Estimates, from a fitted model

For each compound: ML-estimated elastic constant C44 [GPa]; ML-estimated volume per atom V₀ [Å³]
V$_{0.83}$Ta$_{0.17}$ | 41.8 14.54
Ni$_{0.82}$Au$_{0.18}$ [Fm$\bar{3}$m] | 102 12.01
Al$_2$GeO$_4$ [R$\bar{3}$] | 37.1 12.43
Nb2GaNi2.25Co0.75 | 93 13.62
TmKr$_2$ | 9.2 34.5
Lu6Ni | 28.5 26.3